Estimates, from a fitted model

For each compound: ML-estimated thermal conductivity [W/m·K]; ML-estimated melting point [K]
Ga1 Mg3 Sb3, 2.3, 980
Bi2 Br6 Cl3 Cs3, 0.22, 880
DyIr4As2, 6.1, 1900
Ag1 Cd1 Sb1 (No. 129), 14, 830
Cd0.83Be0.17Te, 1.6, 1200
Mg8Sn3Si, 3.8, 1100
Ag1 In2 Pr1, 17, 1200
Ba3 Ga1 Sb3, 0.9, 1300
B4 C1 O9 Sr1, 2.4, 1100
SrLaAgSe3, 1.1, 1500
Ag1 B3 P2 S10 (No. 88), 1.9, 770
Yb3Ga5Te12, 0.9, 1100
CaYb, 44, 1000
LaO3Sc0.9Yb0.1, 3.6, 2600
Ge1 Te3 V1, 1.5, 1000
Na6ZnS4, 2.4, 1200